Note: every value here is a machine-learned estimate of the named method's result; none was calculated or measured. Some random noise has been added.

The table lists the ML-predicted HSE06 total cluster binding energy for the vacancy-dopant cluster As2InV in Si (Fd-3m) (remark: all defects neutral) as 5.22 eV.
With exchange and correlation described by ML-predicted HSE06, the interstitial-to-cluster binding energy for Si (Fd-3m) containing interstitial C attached to a vacancy with four Te on neighbouring lattice sites (remark: all defects neutral) is 1.2 eV.
For the Se-on-Ge substitution and a single Ge vacancy in adjacent positions in the SiGe (F-43m) lattice (remark: all defects neutral), ML-predicted HSE06 gives the defect-defect binding energy as about 2.49 eV.
The interstitial binding energy (relative to the existing neutral cluster and a distant neutral interstitial, positive if bound) that ML-predicted HSE06 assigns to the Ru interstitial bound to a complex of one vacancy and two Ge on adjoining lattice sites in silicon is about 3.99 eV.
The predicted neutral complex binding energy for Se occupying one Ge site and the Ge vacancy on neighbouring sites in SiGe, ordered as zinc blende (the real alloy is random), using ML-predicted HSE06, is 2.7 eV.
As for the B3MgV cluster in Si (Fd-3m), the full dissociation energy (cost of separating the cluster into a vacancy and individual dopants, all neutral) with ML-predicted HSE06 comes out at 3.3 eV.
Our ML-predicted HSE06 estimate of the binding energy (energy released when two neutral defects form a neutral pair) for interstitial Co immediately neighbouring interstitial Ru in silicon is 1.0 eV.
